Output of a DFT surrogate for possibly hypothetical materials (not calculations):

ML-r2SCAN run on (110) MgGa2O4 surface (I4_1/a, #88) finished: surface energy γ = 1.36 J m-2